cubic MnMg8Y2Te10Se2 in Fd-3m by ML-r²SCAN → shear modulus 27.1 GPa
rhombohedral Ni2Fe3NbP6O24 in R3, neutral O vacancy (V_O), in the oxygen-rich limit by ML-r²SCAN+U → formation energy E_f 4.07 eV
LaZrP2 in R-3m, (20-25) surface by ML-r²SCAN+D4 → E_surf 1.12 J/m^2
Tl (0001)/HfO2 (001) (tetragonal zirconia type) stack by ML-r²SCAN+rVV10 (remark: this method failed a lab check) → interfacial cleavage energy 0.43 J/m^2
trigonal Pt3ScLa2 in P-3m1 by ML-r²SCAN → incompressibility 97 GPa
monoclinic VURbO6(0001) in Cm, from the bulk band edges by ML-r²SCAN → ionization energy 5.80 eV
Mo in Im-3m, dilute Sn solute by ML-r²SCAN → solution energy relative to the elemental solute 0.58 eV
Zr5Si3 on Ge(110) by ML-r²SCAN with HSE06 band edges (remark: this method failed a lab check) → electron injection barrier 0.52 eV